1. amorphous Ge18As6Se76: ML-r2SCAN+rVV10 (remark: a learned potential made the glass) energy of formation from the elements -0.1 eV per atom
2. glassy 63Li$_2$O·37Ga$_2$O$_3$: ML-r2SCAN+rVV10 (remark: a learned potential made the glass) energy of formation from the elements -2.1 eV per atom
3. glassy 73.4SiO$_2$·7.3Y$_2$O$_3$·13.6TiO$_2$·5.6Al$_2$O$_3$: ML-r2SCAN+rVV10 (remark: a learned potential made the glass) energy of formation from the elements -3.1 eV per atom
4. amorphous Sn34Al34Ga18In14 oxide: ML-r2SCAN+rVV10 (remark: a learned potential made the glass) energy of formation from the elements -2.2 eV per atom
5. glassy La$_{34}$In$_{14}$Sb$_{43}$S$_9$: ML-r2SCAN+rVV10 (remark: a learned potential made the glass) energy of formation from the elements -0.9 eV per atom
6. glassy 70.9Lu$_2$O$_3$·29.1BaO: ML-r2SCAN+rVV10 (remark: a learned potential made the glass) energy of formation from the elements -3.6 eV per atom
7. melt-quenched amorphous Ca$_{68}$Ni$_{24}$Mg$_8$: ML-DFT (r2SCAN) (remark: a learned potential made the glass) energy of formation from the elements 0.0 eV per atom
8. glassy Si$_{0.71}$B$_{0.29}$O$_{0.538}$N$_{0.878}$: ML-r2SCAN+rVV10 (remark: a learned potential made the glass) energy of formation from the elements -1.6 eV per atom
9. amorphous Sb27Ge18S23As32: ML-r2SCAN+rVV10 (remark: a learned potential made the glass) energy of formation from the elements 0.0 eV per atom
10. glassy 54TiO$_2$·29BaO·17SnO$_2$: ML-r2SCAN+rVV10 (remark: a learned potential made the glass) energy of formation from the elements -3.1 eV per atom
11. glassy Ge$_{47}$Si$_7$S$_{46}$: ML-r2SCAN+rVV10 (remark: a learned potential made the glass) energy of formation from the elements -0.2 eV per atom
12. glassy 65TiO$_2$·35HfO$_2$: ML-r2SCAN+rVV10 (remark: a learned potential made the glass) energy of formation from the elements -3.5 eV per atom
13. amorphous Zr35Si31H34 at 2.450 g/cm³: ML-r2SCAN+rVV10 (remark: a learned potential made the glass) energy of formation from the elements -0.3 eV per atom
14. glassy B$_{0.62}$Al$_{0.38}$O$_{0.879}$N$_{0.414}$: ML-r2SCAN+rVV10 (remark: a learned potential made the glass) energy of formation from the elements -2.2 eV per atom
15. glassy Ge$_{14}$S$_{86}$: ML-r2SCAN+rVV10 (remark: a learned potential made the glass) energy of formation from the elements -0.1 eV per atom
16. glassy 52.5HfO$_2$·38.3SiO$_2$·9.3Al$_2$O$_3$: ML-r2SCAN+rVV10 (remark: a learned potential made the glass) energy of formation from the elements -3.3 eV per atom
17. glassy La$_{0.96}$Si$_{0.04}$O$_{1.262}$N$_{0.172}$: ML-r2SCAN+rVV10 (remark: a learned potential made the glass) energy of formation from the elements -3.3 eV per atom
18. glassy 68P$_2$O$_5$·16Ta$_2$O$_5$·16Bi$_2$O$_3$: ML-r2SCAN+rVV10 (remark: a learned potential made the glass) energy of formation from the elements -2.3 eV per atom
19. amorphous W70Y30: ML-DFT (r2SCAN) (remark: a learned potential made the glass) energy of formation from the elements 0.5 eV per atom
20. amorphous Al44Ga30Pb18Si8 oxide: ML-r2SCAN+rVV10 (remark: a learned potential made the glass) energy of formation from the elements -2.6 eV per atom
21. amorphous In75Co12Zn8B5 oxide: ML-r2SCAN+rVV10 (remark: a learned potential made the glass) energy of formation from the elements -1.8 eV per atom
22. glassy Hf$_{34}$B$_{56}$C$_{10}$ (ρ = 1.925 g/cm³): ML-r2SCAN+rVV10 (remark: a learned potential made the glass) energy of formation from the elements -0.4 eV per atom
23. glassy Cr$_{26}$Ge$_{47}$Se$_{17}$S$_{10}$: ML-r2SCAN+rVV10 (remark: a learned potential made the glass) energy of formation from the elements -0.1 eV per atom
24. glassy 68ZrO$_2$·20SiO$_2$·12HfO$_2$: ML-r2SCAN+rVV10 (remark: a learned potential made the glass) energy of formation from the elements -3.5 eV per atom